Estimated by a model fitted to DFT

P6/mmm LaGa2(0001) on F-43m ZnS(110) | ML-r2SCAN+rVV10 (remark: this method failed a lab check: work of separation) | work of separation 1.62 J m⁻²
LiZnP (110)/Bi12SiO20 (110) stack | ML-r2SCAN+rVV10 | work of separation 0.83 J m⁻²
ScNbO4 (110)/Ba2HfS4 (001) stack | ML-r2SCAN+rVV10 | work of separation 0.74 J m⁻²
CoGa3 (001)/V (100) stack | ML-r2SCAN+rVV10 | work of separation 4.03 J m⁻²
In (101) coating on bismite-type Bi2O3 (010) | ML-r2SCAN+rVV10 (remark: this method failed a lab check: a work of adhesion's change between two substrates) | work of separation 0.59 J m⁻²
V (110) coating on trigonal boria-type B2O3 (01−11) | ML-r2SCAN+rVV10 (remark: this method failed a lab check: a work of adhesion's change between two substrates) | work of separation 1.44 J m⁻²
NiGe (101)/Nd2O2Se (0001) stack | ML-r2SCAN+rVV10 (remark: this method failed a lab check: work of separation) | work of separation 1.27 J m⁻²
CuAu (110)/BaCu4S3 (011) stack | ML-r2SCAN+rVV10 (remark: this method failed a lab check: work of separation) | work of separation 1.39 J m⁻²
Ca (001) coating on Mo-terminated A15-type Mo3Si (001) | ML-r2SCAN+rVV10 (remark: this method has passed no lab check, and failed one on pairs that react) | work of separation 2.08 J m⁻²
Pm-3m RuAl(110) on P4/mmm SrNb4O6(001) | ML-r2SCAN+rVV10 | work of separation 1.67 J m⁻²
Cu2CdGeTe4 (110)/CuAlS2 (101) stack | ML-r2SCAN+rVV10 | work of separation 0.63 J m⁻²
tetragonal MoO2 (100)/CuAl2 (101) stack | ML-r2SCAN+rVV10 | work of separation 2 J m⁻²
Cmcm YGe(001) on P63/mmc Os(10-10) | ML-r2SCAN+rVV10 | work of separation 3.47 J m⁻²
Fm-3m Pt(110) on Fm-3m ThGe(100) | ML-r2SCAN+rVV10 | work of separation 4.17 J m⁻²
Os (0001) coating on tugarinovite-type MoO2 (010) | ML-r2SCAN+rVV10 (remark: this method has passed no lab check, and failed one on pairs that react) | work of separation 2.1 J m⁻²
NiAl (110)/VB2 (10-12) stack | ML-r2SCAN+rVV10 | work of separation 3.53 J m⁻²